Approximate values from a learned model for real and hypothetical materials (not simulated directly)

Calculations on Ba4In5Ge2 (P4mm) with ML-r2SCAN meta-GGA yield a reflectivity at the dip of 45.4 %.
Calculations on Lu2Ga2Ge2C (I4/mmm) with ML-r2SCAN meta-GGA yield a reflectivity at the dip of 51.0 %.
With ML-r2SCAN meta-GGA, we obtain for Y4Pd2Mg5 (P2/m) a reflectivity at the dip of 45.8 %.
With ML-r2SCAN meta-GGA, we obtain for Sr2Pd6GaMo (Imm2) a reflectivity at the dip of 50.7 %.
With ML-r²SCAN+rVV10, we obtain for SnAgSe2 (I4/mmm) a reflectivity at the dip of 32.0 %.
Calculations on Zr2CSe2 (R-3m) with ML-r²SCAN+rVV10 yield a reflectivity at the dip of 30.3 %.
Calculations on LaY2MgIn6S12 (P2/m) with ML-r2SCAN meta-GGA yield a reflectivity at the dip of 18.3 %.
Calculations on La2GaIn (Fm-3m) with ML-r2SCAN meta-GGA yield a reflectivity at the dip of 58.2 %.
With ML-r²SCAN+rVV10, we obtain for Co3Ga2 (I4/mmm) a reflectivity at the dip of 42.0 %.
Calculations on PuMn2Si2 (I4/mmm) with ML-r2SCAN meta-GGA yield a reflectivity at the dip of 43.6 %.
With ML-r2SCAN meta-GGA, we obtain for Cu15Pt2Rh3C10 (I4/mmm) a reflectivity at the dip of 43.1 %.
Calculations on Zr3Cu5 (C2/c) with ML-r2SCAN meta-GGA yield a reflectivity at the dip of 46.6 %.